Machine-learning estimates:

When As on Y's site in Y3AsO7 (C2221) is calculated with ML-DD-RSH-CAM (remark: further charges may be stable), the (-1/0) CTL above the VBM is 4.64 eV.

We ran ML-HSE06 on Si replacing Se (Si(Se)) in Ge3As2Se3 (P-1, triclinic) (remark: further charges may be stable) and found that its (-1/0) CTL above the VBM is 0.81 eV.

When C replacing O (C(O)) in CsYbP2O7 (P21/c, monoclinic) is calculated with ML-r²SCAN with HSE06 band edges (remark: further charges may be stable), the (-1/0) CTL above the VBM is 3.53 eV.

We ran ML-r²SCAN+rVV10 with HSE06 band edges on Al replacing Cd (Al(Cd)) in CdTe (P6422, hexagonal) (remark: further charges may be stable) and found that its (-1/0) CTL above the VBM is 1.19 eV.